Estimates, from a fitted model

# ML-estimated mean atomic volume [Å³ per atom]; ML-estimated enthalpy of formation ΔH_f [eV/atom]
CsPaF6 18.92 -3.80
U0.52Mo0.48B2O6 13.35 -2.61
NiPPo 18.72 -0.21
Na2Pd3Se6U 22.7 -0.86
UCu2V2S10 20.6 -0.82
ThCs3F7 22.6 -3.64
PuN4O12 13.75 -0.83
U3Ag2Si2O16 15.34 -2.64
Na2UCu3S5 19.77 -1.04
ScAgU2O8 13.60 -3.03
U2CuGa12 18.50 -0.26
Cr0.06U0.94AsTe4P2O6 22.8 -1.58
Rb2ThBr6 [P-3m1, #164] 36.5 -2.08
UAgAsO6 14.74 -2.08
K6ErU3IO13 18.40 -2.93
UAgHSe2O8 14.35 -1.56
Sr4U2Co2Sb2As3 26.4 -0.96
Th2Ga3 23.5 -0.63
UTiO5 14.18 -3.23
RbNpAgS3 25.6 -1.40
Ca4UCoSi2O12 13.13 -3.21
Na3Pa3B2O12 13.07 -3.20
ULi2P2H2CO8 11.58 -2.30
AmBr2 31.8 -2.00
PuSiP2H4O7 11.35 -2.18
CaUGe2O8 14.11 -2.66
F16Ni2Np3O9 14.99 -2.22
UIr0.8Rh0.2In5 [P4/mmm, #123] 22.7 -0.36
Cs2PuBr6 37.4 -1.96